Properties predicted by machine learning for real and hypothetical materials (not calculations)

lithium indium double molybdate (LiInMo$_2$O$_8$) (#15), for T = 300 K; ML-r2SCAN meta-GGA; κ$_{lat}$ without phonon-isotope scattering 3.2 W/(m K)
SnAg$_5$Se$_6$ (#12); ML-r2SCAN meta-GGA; formation enthalpy -0.18 eV per atom
TcPd$_4$ (#11); ML-r2SCAN meta-GGA; estimated electronic band gap 0.00 eV
In0.5625Al0.0625Ga0.375As/Al0.5625Ga0.4375As on GaAs(001); ML-HSE06+SOC (remark: this method failed a lab check); CBM of Al$_{0.5625}$Ga$_{0.4375}$As relative to In$_{0.5625}$Al$_{0.0625}$Ga$_{0.375}$As 0.72 eV
MgRh2In2 (P4/mbm); ML-r2SCAN meta-GGA; estimated electronic band gap 0.00 eV
In$_{24}$MnSi$_{23}$O$_{72}$ (#149); ML-r2SCAN meta-GGA; CBM effective mass 0.48 mₑ
La8H16Se3O (R-3m); ML-r2SCAN+rVV10; hole mass 0.87 mₑ
Pd7Se4 (P21212), neutral Se vacancy, Se-rich; ML-r2SCAN meta-GGA; ΔE$_f$ 2.14 eV
Cd$_{0.9375}$Mg$_{0.0625}$S$_{0.125}$Te$_{0.875}$/CdMgTe (Cd fraction 0.125) heterostructure grown on CdTe(110); ML-HSE06+SOC (remark: this method failed a lab check); VBM of Cd$_{0.9375}$Mg$_{0.0625}$S$_{0.125}$Te$_{0.875}$ relative to Cd$_{0.125}$Mg$_{0.875}$Te 0.48 eV
tin niobium zinc oxide glass (Nb/(Sn+Nb+Zn) = 0.36, Zn/(Sn+Nb+Zn) = 0.15); ML-r2SCAN+rVV10 (remark: a learned potential made the glass); Young's modulus (Y) 104 GPa
Sr2ZrTiS6 (P21/c), (001) surface, from the bulk band edges; ML-HSE06 hybrid DFT; valence band maximum below the vacuum level 5.68 eV
trimagnesium dibismuthide (Mg$_3$Bi$_2$) (#164), Bi vacancy, growth conditions most conducive to defect formation; ML-r2SCAN+rVV10 with HSE06 band edges (remark: further charges may be stable); formation energy (E$_F$ = E$_g$/2) 1.38 eV
LaSc$_{0.75}$In$_{0.25}$O$_3$/LaGa$_{0.5}$Sc$_{0.5}$O$_3$ heterostructure grown on SrZrO$_3$(001); an ML model of a dielectric-dependent hybrid+SOC (remark: this method failed a lab check); CBM of LaGa$_{0.5}$Sc$_{0.5}$O$_3$ relative to LaSc$_{0.75}$In$_{0.25}$O$_3$ 0.03 eV
GaSb/a-Ti$_{0.7}$Si$_{0.3}$O$_2$ interface; ML-r2SCAN with hybrid band edges (remark: a learned potential made the glass; this method failed a lab check); CBM of Ti$_{0.7}$Si$_{0.3}$O$_2$ relative to GaSb 1.24 eV
β-Al0.25In0.5Ga1.25O3/β-Al1.5Ga0.5O3 on β-Al2O3(001); an ML model of a dielectric-dependent hybrid+SOC (remark: this method failed a lab check); CBM of β-Al$_{1.5}$Ga$_{0.5}$O$_3$ relative to β-Al$_{0.25}$In$_{0.5}$Ga$_{1.25}$O$_3$ 1.74 eV
crystalline NbC on amorphous HfO2 with 2 O/nm² between them; ML-r2SCAN meta-GGA (remark: a learned potential made the glass); unrelaxed W$_{sep}$ 3.19 J/m²